ML estimates for known or invented materials (not first-principles results).

[ML-HSE06 + spin-orbit coupling] In0.75Ga0.25As0.625Sb0.375/Zn0.5Mg0.5Te on ZnTe(001) (remark: this method failed a lab check): VBM of the first layer relative to the second layer = 0.7 eV
[ML-HSE06 + spin-orbit coupling] junction between In0.3125Al0.6875As0.25Sb0.75 and Al0.5Ga0.5As0.125Sb0.875, coherently strained to (110)-oriented In0.5Al0.5As (remark: this method failed a lab check): VBM of the first layer relative to the second layer = -0.1 eV
[ML-HSE06 + spin-orbit coupling] junction between AlxGa1−xAs (x = 0.25) and AlP, coherently strained to (001)-oriented GaAs (remark: this method failed a lab check): VBM of the first layer relative to the second layer = 0.8 eV
[ML-HSE06 + spin-orbit coupling] GaSb/GaAs on InSb(001) (remark: this method failed a lab check): VBM of the first layer relative to the second layer = 0.1 eV
[ML-HSE06 + spin-orbit coupling] junction between Ge1−xSnx (x = 0.125) and Si1−xGex (x = 0.375), coherently strained to (001)-oriented Si0.75Ge0.25 (remark: this method failed a lab check): VBM of the first layer relative to the second layer = 0.9 eV
[ML-HSE06 + spin-orbit coupling] Si0.8125Ge0.1875/Al0.4375Ga0.5625As on Ge(110) (remark: this method failed a lab check): VBM of the first layer relative to the second layer = 0.3 eV
[ML-HSE06 + spin-orbit coupling] junction between GaAs1−xSbx (x = 0.9375) and InxAl1−xAs (x = 0.1875), coherently strained to (001)-oriented In0.35Ga0.65As (remark: this method failed a lab check): VBM of the first layer relative to the second layer = 1.3 eV
[ML-HSE06 + spin-orbit coupling] junction between InxGa1−xAs (x = 0.125) and In0.125Al0.75Ga0.125As, coherently strained to (001)-oriented GaAs (remark: this method failed a lab check): VBM of the first layer relative to the second layer = 0.4 eV
[ML-HSE06 + spin-orbit coupling] junction between InxAl1−xAs (x = 0.4375) and Al0.125Ga0.875As0.1875Sb0.8125, coherently strained to (001)-oriented InP (remark: this method failed a lab check): VBM of the first layer relative to the second layer = -1.0 eV
[ML-HSE06 + spin-orbit coupling] junction between InxGa1−xN (x = 0.3125) and AlxGa1−xN (x = 0.875), coherently strained to (0001)-oriented Al0.1875Ga0.8125N (remark: this method failed a lab check): VBM of the first layer relative to the second layer = 0.9 eV
[ML-HSE06 + spin-orbit coupling] junction between AlAs1−xSbx (x = 0.8125) and In0.4375Al0.5625As0.375Sb0.625, coherently strained to (001)-oriented InAs (remark: this method failed a lab check): VBM of the first layer relative to the second layer = -0.1 eV
[ML-HSE06 + spin-orbit coupling] In0.0625Ga0.9375As0.625Sb0.375/GaP on In0.6875Al0.3125Sb(110) (remark: this method failed a lab check): VBM of the first layer relative to the second layer = 0.3 eV
[ML-HSE06 + spin-orbit coupling] junction between AlxGa1−xN (x = 0.25) and InxGa1−xN (x = 0.0625), coherently strained to (0001)-oriented Al0.9375Ga0.0625N (remark: this method failed a lab check): VBM of the first layer relative to the second layer = -0.4 eV
[ML-HSE06 + spin-orbit coupling] junction between GaAs1−xPx (x = 0.5625) and AlAs1−xPx (x = 0.5), coherently strained to (110)-oriented GaP (remark: this method failed a lab check): VBM of the first layer relative to the second layer = 0.5 eV
[ML-HSE06 + spin-orbit coupling] AlAs/In0.4375Ga0.5625As0.1875P0.8125 on GaAs(001) (remark: this method failed a lab check): VBM of the first layer relative to the second layer = -0.2 eV
[ML-HSE06 + spin-orbit coupling] junction between GaAs1−xPx (x = 0.875) and InxGa1−xP (x = 0.875), coherently strained to (001)-oriented AlAs (remark: this method failed a lab check): VBM of the first layer relative to the second layer = 0.1 eV